Task: estimate the ML-r²SCAN+U result for CaPb(SiO4)2 (C2/m) (for T = 300 K).
Answer: lattice thermal conductivity at a crystallite size of 100 nm 3.9 W m-1 K-1

Task: estimate the ML-r²SCAN+U result for GdMnZn4AgO11 (Immm).
Answer: elastic constant C11 265 GPa

Q: What does ML-r²SCAN with HSE06's shift give for non-crystalline La2O3-SiO2-ZrO2 (35 mol% ZrO2 and 25 mol% La2O3, balance SiO2) (remark: a learned potential made the glass; this method failed a lab check)?
A: The refractive index (633 nm) is 1.93.

Task: estimate the ML-DFT-r2SCAN result for Cr4Hf4N7 (P-3m1).
Answer: atomic volume 11 Å³/atom